| compound | symmetry | system | theory | remark | result |
|---|---|---|---|---|---|
| tetragonal BeMgYPN4 | I-4 | - | ML-r2SCAN+rVV10 | without LO-TO splitting | highest phonon wavenumber at q = 0 (without LO–TO splitting) 957 cm⁻¹ |
| Be in Ni at 900 K | - | - | ML-r2SCAN meta-GGA | - | segregation free energy at grain boundaries (ΔF_seg) -0.37 eV |
| film of cubic Nb3Pt (110) on ferroelectric orthorhombic HfO2 (100) | - | - | ML-r2SCAN+rVV10 with HSE06 band edges | this method failed a lab check | n-type Schottky barrier 1.52 eV |
| monolayer Bi2Te3 on Cd(0001) | - | - | ML-r2SCAN+rVV10 | - | energy per unit area to separate the interface into unrelaxed slabs 0.47 J m⁻² |
| Rh3Ta/a-HfO2 | - | - | ML-r2SCAN meta-GGA | a learned potential made the glass; this method failed a lab check | gate electrode EWF 4.36 eV |
| triclinic WTc4In5Cl10 | P-1 | - | ML-r2SCAN+rVV10 | - | predicted band-gap energy 0.53 eV |
| monoclinic Ir9Ta6Zr3CaSr3 | C2/m | - | ML-r2SCAN meta-GGA | - | shear modulus of elasticity 51 GPa |
| (10-11) rhombohedral VSi surface | R-3m | - | ML-r2SCAN+D4 | - | work function Φ 4.48 eV |
| trigonal SnMg2Br6 | P-31m | - | ML-r2SCAN+rVV10 | - | CBM effective mass 0.82 m_0 |
| tetragonal VNbSrO6 | P4_122 | native O interstitial (O(i)) | ML-DD-RSH-CAM | further charges may be stable | trap level Et − Ev (0/−) 3.37 eV |
| (102) orthorhombic S3Pt4In surface | Pmma | - | ML-r2SCAN meta-GGA | - | work function Φ 5.12 eV |
| monoclinic Sn2P2Se6 (tin selenohypodiphosphate) | P2_1/c | neutral Se vacancy defect (v(Se)), at the Se-rich extreme | ML-r2SCAN+rVV10 | - | formation energy 0.90 eV |